Predictions of a model fitted to DFT for known or invented materials

Compound  Symmetry  Theory  ΔH_f [eV/atom]
Au2CLa8  C2/m, monoclinic  ML-DFT-r2SCAN  -0.35